K2Cr3O10 [C2/c] by ML-DFT (r2SCAN) => r2SCAN electronic dielectric constant 3.02
NaSm3SiS7 [P6_3] by ML-DFT (r2SCAN) => r2SCAN electronic dielectric constant 6.26
Sr2CaWN4 [Pmn2_1] by ML-hybrid DFT (HSE06) => ε∞ 4.44
Y3LuS4F4 [P-1] by ML-DFT (r2SCAN) => ε∞ 5.12
Te2O3 [R-3] by ML-r2SCAN and r2SCAN+rVV10 => ε∞ 5.84
RbMg2Ta5O15 [Pbam] by ML-r2SCANh => ε∞ 3.92
KV3Mo2O14 [R3] by ML-DFT (r2SCAN) => ε∞ 4.73
tin niobate [R3] by ML-hybrid DFT (HSE06) => ε∞ 5.00
Tl3In9Ga4O24 [Fddd] by ML-DFT (r2SCAN) => r2SCAN electronic dielectric constant 4.77
RbLiSnAs2 [P3] by ML-r2SCAN and r2SCAN+rVV10 => ε∞ 8.3
Rb2TiTe3O12 [R-3m] by ML-DFT (r2SCAN) => r2SCAN electronic dielectric constant 3.86
ZrCu2O4 [I4_1/a] by ML-hybrid DFT (HSE06) => ε∞ 5.53